ML estimates (not calculations)

We ran ML-r2SCAN+rVV10 on melt-quenched amorphous BNaOx (B:Na = 50:50) (remark: a learned potential made the glass) and found that its formation energy is -2.39 eV/atom.
We ran ML-r2SCAN meta-GGA on a-Zr–Nb–Ni–Ta (61 at.% Zr, 18 at.% Nb, 11 at.% Ni and 10 at.% Ta) (remark: a learned potential made the glass) and found that its formation energy is 0.07 eV/atom.
When amorphous Zr17Se83 is calculated with ML-r2SCAN+rVV10 (remark: a learned potential made the glass), the formation energy is -0.45 eV/atom.
We ran ML-r2SCAN+rVV10 on melt-quenched amorphous InSiOx (In:Si = 71:29) (remark: a learned potential made the glass) and found that its formation energy is -2.16 eV/atom.